Machine-learning estimates, not calculations

| crystal | symmetry | case | method | result |
|---|---|---|---|---|
| hexagonal GeO₂ | - | magnesium–tungsten complex (Mg_Ge–W_Ge) | ML-HSE06 | pairing energy (neutral defects, positive means attraction) 4.52 eV |
| α-quartz SiO2 | P3221 | interstitial H next to interstitial N | ML-HSE06 | pairing energy (Hᵢ⁺ + Nᵢ⁻ ⇌ (Hᵢ-Nᵢ)⁰, positive means attraction) 3.59 eV |
| m-ZrO₂ | - | gallium–tungsten complex (Ga_O–W_Zr) | ML-HSE06 | pairing energy (Ga_O²⁻ + W_Zr⁻ ⇌ (Ga_O-W_Zr)³⁻, positive means attraction) 1.04 eV |
| diamond cubic Si | - | selenium–copper complex (Se_Si–Cuᵢ) | estimated HSE06 | pairing energy (neutral defects, positive means attraction) 0.78 eV |
| wurtzite GaN | - | manganese–selenium complex (Mn_Ga–Se_N) | ML-estimated HSE06 | pairing energy (neutral defects, positive means attraction) 2.47 eV |
| 4H-SiC | - | vanadium-on-silicon substitution next to an interstitial lithium atom | estimated HSE06 | pairing energy (p-type limit, EF = Ev, positive means attraction) 0.08 eV |
| bixbyite In₂O₃ | Ia-3 | sulfur–carbon complex (S_O–Cᵢ) | ML-predicted HSE06 | pairing energy (S_O⁰ + Cᵢ⁴⁺ ⇌ (S_O-Cᵢ)⁴⁺, positive means attraction) 0.22 eV |
| zincblende Si₀.₅Ge₀.₅ | - | bismuth–nitrogen complex (Bi_Ge–N_Ge), compositionally ordered alloy | ML-estimated HSE06 | pairing energy (Bi_Ge⁺ + N_Ge⁻ ⇌ (Bi_Ge-N_Ge)⁰, positive means attraction) 0.92 eV |
| β-Ga2O3 | C2/m | Mg on Ga's site next to interstitial Ni | ML-HSE06 | pairing energy (Mg_Ga⁻ + Niᵢ⁰ ⇌ (Mg_Ga-Niᵢ)⁻, positive means attraction) 0.29 eV |
| wurtzite AlN | P63mc | Be on Al's site next to Sn on Al's site | ML-predicted HSE06 | pairing energy (Be_Al⁻ + Sn_Al⁺ ⇌ (Be_Al-Sn_Al)⁰, positive means attraction) 0.7 eV |
| cubic BN | F-43m | beryllium–hafnium complex (Be_B–Hf_B) | estimated HSE06 | pairing energy (Be_B⁻ + Hf_B⁺ ⇌ (Be_B-Hf_B)⁰, positive means attraction) 0.83 eV |
| HfO2 | Pca21 | Be on Hf's site next to Cu on Hf's site | surrogate HSE06 | pairing energy (Be_Hf²⁻ + Cu_Hf⁻ ⇌ (Be_Hf-Cu_Hf)³⁻, positive means attraction) 0.69 eV |
| α-Al₂O₃ | - | cadmium–oxygen complex (Cd_Al–Oᵢ) | surrogate HSE06 | pairing energy (Cd_Al⁻ + Oᵢ⁺ ⇌ (Cd_Al-Oᵢ)⁰, positive means attraction) 0.95 eV |
| rutile SnO2 | P42/mnm | C on O's site next to a vacancy of Sn | ML-HSE06 | pairing energy (C_O²⁺ + V_Sn²⁻ ⇌ (C_O-V_Sn)⁰, positive means attraction) 6.42 eV |
| 2H-WS₂ | - | fluorine–beryllium complex (F_S–Beᵢ) | ML-HSE06 | pairing energy (neutral defects, positive means attraction) 1.15 eV |
| B1 MgO | - | lithium–tin complex (Li_Mg–Sn_Mg) | ML-predicted HSE06 | pairing energy (neutral defects, positive means attraction) 4.65 eV |
| α-BeO | - | copper–copper complex (Cuᵢ–Cuᵢ) | surrogate HSE06 | pairing energy (Cuᵢ⁺ + Cuᵢ²⁺ ⇌ (Cuᵢ-Cuᵢ)³⁺, positive means attraction) -0.98 eV |
| C | Fd-3m | O on C's site next to interstitial Cu | estimated HSE06 | pairing energy (O_C⁰ + Cuᵢ⁰ ⇌ (O_C-Cuᵢ)⁰, positive means attraction) 3.38 eV |
| tetragonal TiSrO₃ | I4/mcm | chlorine–tungsten complex (Cl_O–W_Sr) | estimated HSE06 | pairing energy (neutral defects, positive means attraction) 0.38 eV |
| hafnon (HfSiO₄) | - | aluminum–carbon complex (Al_Hf–C_O) | ML-HSE06 | pairing energy (Al_Hf⁻ + C_O⁻ ⇌ (Al_Hf-C_O)²⁻, positive means attraction) -0.2 eV |
| monoclinic ordered Hf₀.₅Zr₀.₅O₂ | Pc | boron–scandium complex (B_Zr–Sc_Hf), compositionally ordered alloy | ML-estimated HSE06 | pairing energy (B_Zr⁻ + Sc_Hf⁻ ⇌ (B_Zr-Sc_Hf)²⁻, positive means attraction) 0.04 eV |